Estimates for ideal, clean interfaces

Task: estimate the estimated r2SCAN+rVV10 result for a film of PtSe2(0001) on LaPt2(111).
Answer: work of separation 1.7 J/m²

Task: estimate the estimated r2SCAN+rVV10 result for Fd-3m Fe3O4(100) on P63/mmc AgCoO2(10-10) (remark: this method failed a lab check: work of separation).
Answer: work of separation 1.7 J/m²

Task: estimate the estimated r2SCAN+rVV10 result for a film of IrGe4(10-10) on hexagonal Co(10-10).
Answer: work of separation 3.1 J/m²

Task: estimate the estimated r2SCAN+rVV10 result for a film of Cu(001) on Mo2C(110) (ζ-Fe2N type) (remark: this method has passed no lab check, and failed one on pairs that react).
Answer: work of separation 3.4 J/m²

Task: estimate the estimated r2SCAN+rVV10 result for a film of NiAs(10-10) on InBO3(10-11) (remark: this method failed a lab check: work of separation).
Answer: work of separation 0.7 J/m²

Q: What does estimated r2SCAN+rVV10 give for a film of Au(110) on Rb2O(111) (remark: this method failed a lab check: work of separation)?
A: The work of separation is 0.7 J/m².

Q: What does estimated r2SCAN+rVV10 give for a film of Ag(100) on TaS2(0001)?
A: The work of separation is 1.4 J/m².

Task: estimate the estimated r2SCAN+rVV10 result for Fm-3m Co2FeAl(110) on F-43m Li2AgSb(110) (remark: this method failed a lab check: work of separation).
Answer: work of separation 2.1 J/m²

Task: estimate the estimated r2SCAN+rVV10 result for a film of Mg(0001) on Nb-terminated NbB2(0001) (aluminium diboride type) (remark: this method has passed no lab check, and failed one on pairs that react).
Answer: work of separation 3 J/m²

Task: estimate the estimated r2SCAN+rVV10 result for a film of Ba(110) on LiAlO2(100) (γ-LiAlO2 type) (remark: this method failed a lab check: a work of adhesion's change between two substrates).
Answer: work of separation 0.4 J/m²

Q: What does estimated r2SCAN+rVV10 give for a film of ScTaO4(110) on MgNb2O6(110)?
A: The work of separation is 1.4 J/m².

Q: What does estimated r2SCAN+rVV10 give for Pnma K2SO4(100) on P-3m1 Pr2O3(0001)?
A: The work of separation is 0.5 J/m².

Task: estimate the estimated r2SCAN+rVV10 result for a film of Re(0001) on trigonal GeO2(01-11) (remark: this method failed a lab check: work of separation).
Answer: work of separation 3 J/m²

Q: What does estimated r2SCAN+rVV10 give for Im-3m W(110) on P-3m1 CaMg2Sb2(0001) (remark: this method failed a lab check: work of separation)?
A: The work of separation is 1.9 J/m².

Q: What does estimated r2SCAN+rVV10 give for a film of HfW2(100) on PdHg(111)?
A: The work of separation is 4.1 J/m².

Q: What does estimated r2SCAN+rVV10 give for a film of TaB(001) on BaZrO3(100) (remark: this method failed a lab check: work of separation)?
A: The work of separation is 2.6 J/m².

Q: What does estimated r2SCAN+rVV10 give for a film of Cu2SiSe3(010) on ScNiBi(110)?
A: The work of separation is 1.4 J/m².

Q: What does estimated r2SCAN+rVV10 give for a film of cubic TaN(100) on BaPd(111)?
A: The work of separation is 1.3 J/m².

Q: What does estimated r2SCAN+rVV10 give for a film of PrHg(110) on PrMg(110)?
A: The work of separation is 2.1 J/m².

Q: What does estimated r2SCAN+rVV10 give for Fm-3m Co(100) on Fm-3m Xe(111) (remark: this method failed a lab check: work of separation)?
A: The work of separation is 0.2 J/m².

Q: What does estimated r2SCAN+rVV10 give for a film of TiAl(001) on Ca3PN(110) (remark: this method failed a lab check: work of separation)?
A: The work of separation is 0.9 J/m².

Task: estimate the estimated r2SCAN+rVV10 result for a film of Al3Sc(111) on TaN(11−20) (ε-TaN structure) (remark: this method has passed no lab check, and failed one on pairs that react).
Answer: work of separation 2.2 J/m²

Q: What does estimated r2SCAN+rVV10 give for a film of Ti(10-10) on YSe(100)?
A: The work of separation is 2.1 J/m².

Task: estimate the estimated r2SCAN+rVV10 result for a film of CrB(010) on Al(111).
Answer: work of separation 4.3 J/m²